Parameter used for Pd1 Si1 Yb1 — ML-estimated Debye temperature: 234 K
The ML-estimated band gap E_g of Ge2NCl5 is 5.6 electron volts.